Crystal & Symmetry & Case & Theory & Electron work function [eV] \\
\hline
orthorhombic Nb$_3$BAs & #63 & (100) slab & ML-r2SCAN meta-GGA & 3.97 \\
orthorhombic Pd$_2$Os & #63 & (310) slab & ML-r2SCAN+rVV10 & 5.18 \\
cubic AuAgMg$_2$ & #225 & (111) slab & ML-r2SCAN+rVV10 & 3.85 \\
rhombohedral InSc$_2$Te & #166 & (10-14) slab & ML-r2SCAN+rVV10 & 3.80 \\
cubic GaRhRuMo & #216 & (100) slab & ML-r2SCAN meta-GGA & 4.15 \\
tetragonal Zn$_4$CaGe$_3$ & #123 & (001) slab & ML-r2SCAN meta-GGA & 3.40 \\
orthorhombic Ni$_4$VTi$_5$ & #51 & (101) slab & ML-r2SCAN meta-GGA & 3.75 \\
orthorhombic ZnNi$_3$La$_4$ & #25 & (013) slab & ML-r2SCAN meta-GGA & 2.81 \\
orthorhombic PtLa & #63 & (010) slab & ML-r2SCAN meta-GGA & 2.49 \\
trigonal Cu$_2$InSrSi$_2$ & #164 & (0001) slab & ML-r2SCAN meta-GGA & 3.21 \\
tetragonal Ag$_2$In$_2$Sr$_3$Ba$_3$ & #107 & (001) slab & ML-r2SCAN+rVV10 & 2.60 \\
hexagonal Ga$_5$Sr & #191 & (10-11) slab & ML-DFT (PBEsol) & 3.97 \\